Formula & Space group & Case & Theory & Remark & Result \\
\hline
Cs$_2$LiCl$_3$ & #63 & H$_\text{i}$ & an ML model of the study of a defect (r²SCAN, against HSE06's band edges) & further charges may be stable & defect's formation energy in mid-gap, under the growth that favours it 2.04 eV \\
Cu$_2$Fe$_2$Te$_3$Se & #5 & Se$_\text{Te}$, at the defect's most favorable μ limit & ML-r²SCAN+rVV10 with HSE06 band edges & further charges may be stable & formation energy with Fermi level in mid gap 0.08 eV \\